Estimates, from a fitted model

Table. ML-estimated bandgap [eV].
Eu2MnGe2Se6O | 2.0
GaSnTe | 0.9
InAs0.26Sb0.74 | 0.13
Rb2NaBiBr6 | 2.5
Sr2K2IF5 | 6.6
NaLaV4CuO13 | 1.9
As3Ga(CaO4)3 | 4.8
SnZr0.54Ti0.46Te3 | 0.17
Ba1.6Sr0.4ZnO2F2 | 4.3
Cu3NbS3.98Se0.02 | 2.6
K8SnO6 | 3.1
ZrO3 | 4.7
Sr2Fe0.1Ni0.9Te0.91O6 | 3.5
Bi1.38Sb0.62YO4Br | 2.1
Ca0.48Ge0.52S | 2.0
Hf0.25Zr0.75S2O8 | 5.5
Na5PHg2Se7 | 2.0
Pt3S4Tl2 | 1.4
Hg0.3Mg0.7S | 3.0
Zr0.96Ba0.04V2O7 | 2.8
CoH9C3Al6 | 2.8
KY(WO3)2 | 0.9
NdNaFeS3 | 1.2
Rb2TeF6 | 5.0